Compound	Symmetry	Method	RPBE adsorption energy of N [eV]
C4Hf6Pt(0 1 0)	C2/m	ML-RPBE	-2.4